{"formula": "Au3Zn/ZnO(0001) stack", "xc": "ML-r²SCAN with HSE06 band edges", "remark": "this method failed a lab check", "electron barrier height [eV]": -0.06}
{"formula": "TaPt3/diamond(110) stack", "xc": "ML-r²SCAN with HSE06 band edges", "remark": "this method failed a lab check", "electron barrier height [eV]": 4.26}
{"formula": "ScPd3/AlGaN2(0001) stack", "xc": "ML-r²SCAN with HSE06 band edges", "remark": "this method failed a lab check", "electron barrier height [eV]": 2.18}
{"formula": "La3Se4/Si(110) stack", "xc": "ML-r²SCAN with HSE06 band edges", "remark": "this method failed a lab check", "electron barrier height [eV]": 0.37}
{"formula": "HfSn/GaN(10-10) stack", "xc": "ML-r²SCAN with HSE06 band edges", "remark": "this method failed a lab check", "electron barrier height [eV]": 0.51}
{"formula": "RhSb on Ge(111)", "xc": "ML-r²SCAN with HSE06 band edges", "remark": "this method failed a lab check", "electron barrier height [eV]": 0.66}
{"formula": "YGe/AlSb(001) stack", "xc": "ML-r²SCAN with HSE06 band edges", "remark": "this method failed a lab check", "electron barrier height [eV]": 0.70}
{"formula": "YGa2/N-terminated diamond(110) stack", "xc": "ML-r²SCAN with HSE06 band edges", "remark": "this method failed a lab check", "electron barrier height [eV]": 2.63}